ML estimates for materials that may not exist (not first-principles results)

formula; space group; system; method; remark; result
tetragonal RbAlF4(100)/half-Heusler TaRuSb(110); -; -; ML-r²SCAN+rVV10 with HSE06 band edges; -; VBO (RbAlF4 relative to TaRuSb) -6.61 eV
amorphous Al52Y22Zr20Ba6 oxide; -; -; ML-r2SCAN; a learned potential made the glass; DC dielectric constant 13.8
amorphous Si11Te70Ge19; -; -; ML-r²SCAN with HSE06's shift; "a learned potential made the glass; this method failed a lab check"; predicted Tauc gap 0.68 eV
Cr2Be; I4/mmm; (101) surface; ML-r2SCAN; -; workfunction 4.05 eV
amorphous Nb66Bi34 oxide; -; -; ML-r²SCAN+rVV10; a learned potential made the glass; elastic modulus 61 GPa
Ni4RhMoSi2; P4mm; -; ML-r2SCAN; -; bulk modulus 246 GPa
Ga3BSe6; P31m; -; ML-HSE06; -; predicted energy band gap 1.35 eV
SnRuPF; P4/nmm; -; ML-r2SCAN; -; bulk modulus 78 GPa